Estimated by a model fitted to DFT

- 3C-carborundum, P(i) diffusion, q = -1: ML-estimated HSE06 migration barrier 1.76 eV
- HfO2 in Pca21, interstitial Na next to interstitial Ni: ML-predicted HSE06 (remark: shallow levels aren't counted) (-3/-1) transition level above the valence band 5.83 eV
- α-aluminium oxide, complex formed by a C atom occupying an Al lattice site and O on the Al site: ML-HSE06 (remark: shallow levels aren't counted) (+3/+4) transition level above the valence band 0.21 eV
- tetragonal zirconium oxide, diffusion of the Be(Zr)-V(Zr) complex, q = -6: ML-r2SCAN migration barrier 2.25 eV